Rough figures, taken from calculations and perturbed at random

Within approximate HSE06 hybrid DFT, tin-site indium adjacent to oxygen-site nitrogen in tetragonal rutile tin dioxide (remark: In_Sn–N_O(+4) may not be converged; N_O(+4) may not be converged; the host may rearrange around N_O(+4)) is found to have a binding energy (positive if they attract) (In_Sn(0) + N_O(+4) → In_Sn–N_O(+4)) of 3.4 eV. Al on Ge's site next to Sn on Ge's site in diamond-cubic Ge (Fd-3m) was studied in approximate HSE06 hybrid DFT, where its binding energy (positive if they attract) (Al_Ge(-1) + Sn_Ge(0) → Al_Ge–Sn_Ge(-1)) equals -0.56 eV.